Surrogate-model predictions

- zinc-blende GaP, interstitial Nb [+2]: ML-estimated r2SCAN migration barrier 1.85 eV
- CdTe (F-43m), C_i with charge +2, zinc-blende: surrogate r2SCAN rate-limiting migration barrier 0.81 eV
- Ge, Sb on Ge moving with a neighbouring V_Ge [+1], diamond-cubic: ML-predicted r2SCAN migration barrier 1.04 eV
- GeO2 (P42/mnm), mobile interstitial Br carrying total charge -1, rutile: ML-estimated r2SCAN activation energy for migration 0.45 eV
- ZrSiO4 (I41/amd), +3 state of As in interstitial configuration, zircon-type: ML-predicted HSE06 migration barrier 1.38 eV
- LiTaO3 (R3c), Ru in interstitial configuration in the +2 charge state, rhombohedral: surrogate r2SCAN migration barrier 2.39 eV
- bixbyite Sc2O3, 0 state of S on O moving with a neighbouring V_O: surrogate r2SCAN migration barrier 3.06 eV
- GaAs, interstitial Ta atoms [+3], zinc-blende: ML-r2SCAN migration barrier 1.71 eV